Estimates for ideal, clean interfaces

{"formula": "NbIr(101)/TaSi₂(0001)", "xc": "surrogate r2SCAN+rVV10", "work of separation [J/m²]": 4.88}
{"formula": "Ta(110) on a Ta₂C(011̄1) (anti-CdI2 type) substrate", "xc": "surrogate r2SCAN+rVV10", "remark": "this method has passed no lab check, and failed one on pairs that react", "work of separation [J/m²]": 4.5}
{"formula": "Ti₃Se₄(112̄0)/PtSi(101)", "xc": "surrogate r2SCAN+rVV10", "work of separation [J/m²]": 1}
{"formula": "Cmcm ZrSi2(010) on P63/mmc Tc(0001)", "xc": "surrogate r2SCAN+rVV10", "work of separation [J/m²]": 4.88}